| crystal | symmetry | case | functional | remark | (+1/0) thermodynamic transition level above the valence band edge [eV] |
|---|---|---|---|---|---|
| Mg₃BeS₄ | P-43m | point defect S(Mg) | ML-r2SCAN with HSE06 band edges | further charges may be stable | 1.20 |
| CaB2S4 | Pbcn | Fe on Ca's site | ML-r2SCAN+rVV10 with HSE06 band edges | further charges may be stable | 0.55 |
| LaCuO₃ | Ama2 | point defect Cuᵢ | ML-r2SCAN with HSE06 band edges | further charges may be stable | 1.81 |
| Ag2In2Te3S | C2 | Br on Te's site | ML-HSE06 | further charges may be stable | 1.08 |
| MgB₃N₃Se | P-3 | point defect Hᵢ | ML-r2SCAN with HSE06 band edges | further charges may be stable | 2.01 |
| Be₂TeS | I-42d | point defect Cu(Be) | ML-r2SCAN with HSE06 band edges | further charges may be stable | 0.19 |
| Mg₃TeO₆ | R-3 | point defect F(Te) | ML-DD-RSH-CAM | further charges may be stable | 2.72 |
| Ca₂Al₂Hf₂O₉ | Pbcn | point defect Mn(Hf) | ML-r2SCAN with HSE06 band edges | further charges may be stable | 1.28 |
| MgNb₂O₆ | P4₂/mnm | point defect Cl(O) | ML-HSE06 | further charges may be stable | 3.33 |
| CuSi₂P₃ | Cc | point defect Cr(Cu) | ML-r2SCAN with HSE06 band edges | further charges may be stable | 0.58 |
| Mn2MoO4(TeO3) | P21 | Te vacancy | ML-HSE06 | further charges may be stable | 0.87 |
| Cu6TaNbSe8 | F-43m | La on Cu's site | ML-HSE06 | further charges may be stable | 1.67 |